Surrogate-model predictions

Within estimated r2SCAN+rVV10, cubic barium oxide (100) with a hexagonal nickel arsenide (10-10) overlayer (remark: this method failed a lab check: work of separation) is found to have a work of separation of 0.7 J/m².
D03 LaMg3(110) with a L12 VIr3(100) overlayer was studied in estimated r2SCAN+rVV10, where its work of separation equals 3.9 J/m².
double perovskite tricalcium tungstate (10-1) with an orthorhombic vanadium monoboride (001) overlayer was studied in estimated r2SCAN+rVV10 (remark: this method failed a lab check: work of separation), where its work of separation equals 1.9 J/m².
Within estimated r2SCAN+rVV10, P63/mmc K3As(0001) on I-42d SiO2(101) is found to have a work of separation of 1.4 J/m².
Within estimated r2SCAN+rVV10, half-Heusler lithium zinc phosphide (110) with a tetragonal BaNb4O6(001) overlayer (remark: this method failed a lab check: work of separation) is found to have a work of separation of 0.9 J/m².
Within estimated r2SCAN+rVV10, antifluorite dirhodium phosphide (100) with a cubic yttrium phosphide (100) overlayer is found to have a work of separation of 3.7 J/m².
tetragonal boron arsenate (100) with a cubic niobium carbide (100) overlayer was studied in estimated r2SCAN+rVV10 (remark: this method failed a lab check: work of separation), where its work of separation equals 0.7 J/m².
P63/mmc Co(0001) on Fm-3m PrH2(111) was studied in estimated r2SCAN+rVV10, where its work of separation equals 2.8 J/m².
Within estimated r2SCAN+rVV10, the sodium(110)–potassium magnesium fluoride (110) (cubic perovskite type) interface (remark: this method failed a lab check: a work of adhesion's change between two substrates) is found to have a work of separation of 0.4 J/m².
Ca(111) on PtSi(011) (MnP structure) was studied in estimated r2SCAN+rVV10 (remark: this method has passed no lab check, and failed one on pairs that react), where its work of separation equals 2.6 J/m².
Mo(110) on Ga2O3(11−20) (corundum structure) was studied in estimated r2SCAN+rVV10 (remark: this method failed a lab check: a work of adhesion's change between two substrates), where its work of separation equals 2.8 J/m².
tetragonal bismuth oxyselenide (101) with a cubic tantalum carbide (100) overlayer was studied in estimated r2SCAN+rVV10 (remark: this method failed a lab check: work of separation), where its work of separation equals 1 J/m².
Within estimated r2SCAN+rVV10, orthorhombic zirconium monosilicide (010) with a cubic erbium antimonide (100) overlayer is found to have a work of separation of 1.4 J/m².
hexagonal zinc sulfide (10-10) with a vacancy-ordered double perovskite cesium zirconium chloride (111) overlayer was studied in estimated r2SCAN+rVV10, where its work of separation equals 0.4 J/m².
Within estimated r2SCAN+rVV10, Im-3m Nb(100) on Pbca PdSe2(001) (remark: this method failed a lab check: work of separation) is found to have a work of separation of 3.5 J/m².
Within estimated r2SCAN+rVV10, Fd-3m SrPd2(111) on P4/mbm Hf3Ge2(110) is found to have a work of separation of 2.9 J/m².
α-V2C(110) with a tetragonal FeNi(100) overlayer was studied in estimated r2SCAN+rVV10, where its work of separation equals 4.7 J/m².
Within estimated r2SCAN+rVV10, the scandium(0001)–lithium oxide (110) (antifluorite type) interface (remark: this method failed a lab check: a work of adhesion's change between two substrates) is found to have a work of separation of 1.6 J/m².
Within estimated r2SCAN+rVV10, Fm-3m NdN(100) on I41/amd CaCrO4(110) is found to have a work of separation of 1.2 J/m².
hexagonal thallium indium disulfide (0001) with an orthorhombic Pt2Ge3(100) overlayer was studied in estimated r2SCAN+rVV10 (remark: this method failed a lab check: work of separation), where its work of separation equals 0.7 J/m².
rhombohedral aluminum fluoride (10-14) with a hcp osmium(0001) overlayer was studied in estimated r2SCAN+rVV10 (remark: this method failed a lab check: work of separation), where its work of separation equals 0.6 J/m².
hexagonal Ti2GaC(0001) with a CsCl-type HoHg(111) overlayer was studied in estimated r2SCAN+rVV10, where its work of separation equals 3.1 J/m².
Within estimated r2SCAN+rVV10, hexagonal Ti3Se4(10-10) with a cubic thorium mononitride (100) overlayer is found to have a work of separation of 1.6 J/m².
Within estimated r2SCAN+rVV10, tetragonal zinc fluoride (100) with a cubic SrHg(111) overlayer (remark: this method failed a lab check: work of separation) is found to have a work of separation of 1.4 J/m².